Machine-learning estimates, not calculations

compound	space group	case	method	remark	result
wurtzite GaN	P63mc	interstitial Co next to interstitial H	ML-estimated HSE06	-	complex binding energy ((Co_i-H_i)^{0} from Co_i^{1+} + H_i^{1-}, energy released on pairing) 1.14 eV
bixbyite In2O3	-	complex of W substituting for In and W substituting for In	surrogate HSE06	-	complex binding energy (neutral pair from neutral constituents, energy released on pairing) -0.97 eV
β-Ga2O3	C2/m	Mo on Ga's site next to Sn on Ga's site	estimated HSE06	shallow levels aren't counted	E_c − ε(2+/1+) 1.38 eV
α-quartz GeO2	P3121	complex of interstitial F and W substituting for Ge	ML-HSE06	-	complex binding energy (neutral pair from neutral constituents, energy released on pairing) 3.03 eV
C-type Y2O3	-	complex of interstitial H and Ba substituting for Y	estimated HSE06	-	complex binding energy ((Ba_Y-H_i)^{2-} from Ba_Y^{1-} + H_i^{1-}, energy released on pairing) -0.14 eV
antiferrodistortive SrTiO3	-	complex of Si substituting for Ti and Mo substituting for Ti	surrogate HSE06	shallow levels aren't counted	ε(1+/0) − E_v 3.12 eV
monoclinic ZrO2	P21/c	complex of interstitial K and Sr substituting for Zr	surrogate HSE06	-	complex binding energy (Fermi level in the middle of the gap, energy released on pairing) 0.65 eV
3C-SiC	F-43m	complex of a C self-interstitial and Ge substituting for Si	ML-predicted HSE06	-	complex binding energy ((Ge_Si-C_i)^{1-} from Ge_Si^{0} + C_i^{1-}, energy released on pairing) -0.17 eV
alpha-quartz SiO2	P3221	As on Si's site next to Na on Si's site	ML-estimated HSE06	shallow levels aren't counted	ε(1-/2-) − E_v 3.15 eV
2H-MoS2	-	complex of interstitial H and Al substituting for Mo	ML-predicted HSE06	-	complex binding energy ((Al_Mo-H_i)^{2-} from Al_Mo^{2-} + H_i^{0}, energy released on pairing) 1.51 eV
baddeleyite-type HfO2	-	complex of Te substituting for O and Ba substituting for Hf	surrogate HSE06	-	complex binding energy ((Ba_Hf-Te_O)^{2-} from Ba_Hf^{2-} + Te_O^{0}, energy released on pairing) 0.93 eV
GaAs	-	complex of Nb substituting for Ga and Cu substituting for Ga	ML-HSE06	shallow levels aren't counted	ε(1+/0) − E_v 0.11 eV